Machine-learning estimates, not calculations

{"formula": "hexagonal GaN", "case": "complex formed by a Si atom occupying a N lattice site and a Nb atom occupying a Ga lattice site (Si_N–Nb_Ga)", "xc": "estimated HSE", "E_b (Nb_Ga^+2 + Si_N^+1 -> (Nb_Ga–Si_N)^+3, positive if bound) [eV]": -0.29}
{"formula": "monoclinic Ga2O3", "case": "complex formed by a Si atom occupying a Ga lattice site and a Mo atom occupying a Ga lattice site (Si_Ga–Mo_Ga)", "xc": "ML-estimated HSE", "E_b (Fermi level at the host's own trapped hole's level, positive if bound) [eV]": -0.87}